Q: What does ML-r²SCANh give for YTiTaO6 (space group Cm, no. 8)?
A: The static dielectric constant ε_0 is 24.

Task: estimate the ML-RPBE result for the (20-21) surface plane of Mg2In2Te5 (space group P-3m1, no. 164).
Answer: adsorption energy of atomic hydrogen at the GGA-RPBE level 0.8 eV

Q: What does ML-DFT (r2SCAN) give for a Sc2Pt contact on SiGe (001)?
A: The interfacial energy is -0.1 J/m^2.

Q: What does an ML model of a dielectric-dependent hybrid with spin–orbit coupling give for PbHf0.75Sn0.25O3/KNbO3, pseudomorphic on SrTiO3(001) (remark: this method failed a lab check)?
A: The band offset CBM(KNbO3) − CBM(PbHf0.75Sn0.25O3) is -1.0 eV.